At the ML-DFT-r2SCAN level, orthorhombic Ni4LaSr2 (Immm) shows an imaginary part of the interband dielectric function at 3 eV of 11.7.